Within ML-r²SCAN+rVV10, cubic HgBe₇S₈ (P2₁3) is found to have a predicted energy gap of 2.93 eV.
orthorhombic Mg₈Rh₂Ag (Cmmm) was studied in ML-r2SCAN, where its predicted energy gap equals 0.00 eV.
Within ML-r2SCAN, tetragonal Ga₇Zr (I4/mmm) is found to have a predicted energy gap of 0.00 eV.
Within ML-r2SCAN, monoclinic Ag₃(PF₆)Cl₂ (C2/m) is found to have a predicted energy gap of 2.61 eV.
cubic Ni₄BeSi₇ (P4̄3m) was studied in ML-r2SCAN, where its predicted energy gap equals 0.00 eV.
Within ML-r2SCAN, YZn4Ge2 (C2/m) is found to have a predicted energy gap of 0.00 eV.
Within ML-vdW-DF3-opt2, monoclinic SrMoS₄ (C2/m) is found to have a predicted energy gap of 1.06 eV.
triclinic CuAlWO₇ (P1̄) was studied in ML-r²SCAN+rVV10, where its predicted energy gap equals 0.66 eV.
monoclinic Sc₃₀Al₂Ir₁₀Pd₃ (Pm) was studied in ML-r2SCAN, where its predicted energy gap equals 0.00 eV.
orthorhombic LiDy₄Ni (Cmc2₁) was studied in ML-r2SCAN (remark: 4f levels left out), where its predicted energy gap equals 0.00 eV.
Within ML-r2SCAN, CaDyNi4P4 (P-6) (remark: 4f levels left out) is found to have a predicted energy gap of 0.00 eV.
trigonal PdAuV₂S₄ (P3̄m1) was studied in ML-r²SCAN+D4, where its predicted energy gap equals 0.00 eV.
monoclinic LiZrBe₈N₇ (C2/m) was studied in ML-r2SCAN, where its predicted energy gap equals 2.28 eV.
Within ML-r2SCAN, Sr3Ge4Te3PdO21 (P312) is found to have a predicted energy gap of 2.17 eV.
Within ML-r2SCAN, monoclinic LaSmTa₂O₈ (P2) (remark: 4f levels left out) is found to have a predicted energy gap of 4.50 eV.
Within ML-r2SCAN, monoclinic Pb₃NdAlTe₃O₁₂ (Cm) (remark: 4f levels left out) is found to have a predicted energy gap of 2.79 eV.